Values estimated by a neural network (not first-principles results)

triclinic Tb2ZnC3N12 (No. 2) by ML-DFT (r2SCAN) => average electron effective mass 2.20 mₑ
hexagonal K-Sr-Bi compound KSrBi (No. 189) by ML-r2SCAN, quasi-harmonic to first order => mean linear thermal expansion coefficient at 300 K from r2SCAN 21.6 ×10⁻⁶ K⁻¹
tetragonal rubidium plutonium bromide (RbPuBr6) (No. 85) by ML-r2SCAN+rVV10 => E_form -1.49 eV atom⁻¹
Cu(001) coating on LaPO4(010) by ML-r2SCAN+rVV10 with HSE06 band edges => n-type barrier height 3.40 eV